Approximate values from a learned model for known or invented materials

MgCu₂SiP₄ (I-42m) by ML-r2SCAN meta-GGA -> double refraction 0.108
MnNd₃BS₇ (P6₃) by ML-r2SCAN and HSE06 -> double refraction 0.019
AlSr₂SbO₆ (C222₁) by ML-r2SCAN meta-GGA -> double refraction 0.009
CrTe₆Br₃ (R-3c) by ML-HSE06 hybrid DFT -> double refraction 0.814
CoP₃O₈ (R-3m) by ML-HSE06 hybrid DFT -> double refraction 0.039
InCdSbSe (R3m) by ML-HSE06 hybrid DFT -> double refraction 0.141
Sc₂MgO₄ (Pnma) by ML-r2SCAN, of the electrons alone, at long wavelengths -> double refraction 0.055
AlNbO4 (C2/m) by ML-HSE06, on the structure from r2SCAN+U, of the electrons alone, at long wavelengths -> double refraction 0.096
FeIn₃O₆ (Pc) by ML-HSE06 hybrid DFT -> double refraction 0.051
SnGa₄AsPO (P1) by ML-r2SCAN and r2SCAN+rVV10 -> double refraction 0.313
Ba3Ga3Sb3Se2S16 (P-1) by ML-HSE06 hybrid DFT -> double refraction 0.301
TaLi₃O₄ (I-43m) by ML-HSE06 hybrid DFT -> double refraction 0.013
Au₂BaGeSeS₃ (P1) by ML-HSE06 hybrid DFT -> double refraction 0.260
MgAg₂SiO₄ (Pc) by ML-r2SCAN meta-GGA -> double refraction 0.029
TeSeO₄ (Cc) by ML-HSE06 hybrid DFT -> double refraction 0.306
C18H12N2S2 (C2) by ML-r2SCAN and r2SCAN+rVV10 -> double refraction 0.381